SrLaCu2O5 in P4/mmm, Cu and Sr on each other's sites, charge: 0 by ML-r2SCAN meta-GGA -> energy cost of swapping two nearby atoms 3.89 eV